| crystal | space group | system | theory | surface energy γ [J/m²] |
|---|---|---|---|---|
| sodium vanadium indium bromide (NaV8In15Br32) | Cm | (021) facet | ML-r2SCAN | 0.1 |
| Te3Se4 | C2/m | (001) surface | ML-r2SCAN+D4 | 0.1 |
| barium yttrium germanide (BaYGe4) | I41/amd | (100) facet | ML-r2SCAN | 0.4 |
| Rh2NbGe2N(02-21) slab | P-3m1 | - | ML-r2SCAN | 1.1 |
| La-Y-Cu-Os compound La2Y5Cu3Os | Pnma | (210) facet | ML-r2SCAN | 1.1 |
| Cs3U3NpS8 | R-3m | (01-12) surface | ML-r2SCAN+rVV10 | 0.5 |
| HgReCl6 | P-31c | (11-26) surface | ML-r2SCAN+rVV10 | 0.2 |
| ZrNb2B4 | Immm | (121) surface | ML-r2SCAN | 3.1 |
| chromium tantalum sulfide (CrTaS6) | P-1 | (101) facet | ML-r2SCAN | 0.2 |
| Ca-Ni-Pd compound CaNiPd | Imma | (101) facet | ML-r2SCAN | 1.2 |
| Zn-Rh-Sn compound ZnRh4Sn6 | I-42m | (021) facet | ML-r2SCAN | 1.1 |
| C25H28O4(110) slab | Imm2 | - | ML-r2SCAN | 0.0 |
| MgSb2O4(100) slab | P42/mbc | - | ML-r2SCAN | 0.5 |
| CaNb10O18 | Pc | (010) surface | ML-r2SCAN | 1.3 |
| BaCa3S4 | R-3m | (01-15) surface | ML-r2SCAN+rVV10 | 0.7 |
| La6Y18In4SnBi3(101) slab | P4/mmm | - | ML-r2SCAN | 1.0 |
| Ta3Cu28Se9 | P63/mmc | (10-14) surface | ML-r2SCAN | 0.8 |
| AgMoO2(NbO4) | P212121 | (010) surface | ML-r2SCAN | 0.5 |
| Sc10P2C3Se4(100) slab | Pmm2 | - | ML-r2SCAN | 0.8 |
| KNaPtF6 | P312 | (11-22) surface | ML-r2SCAN | 0.4 |
| calcium nickel oxide (CaNi4O5) | P3m1 | (11-21) facet | ML-r2SCAN | 1.0 |
| niobium rhodium phosphide (NbRhP2) | Pnma | (110) facet | ML-r2SCAN | 1.4 |
| Li-Hg-Ga compound Li5Hg6Ga | Cmmm | (010) facet | ML-r2SCAN | 0.5 |
| ordered Ga0.5Al1.5O3(01-15) slab | R3 | - | ML-r2SCAN | 2.1 |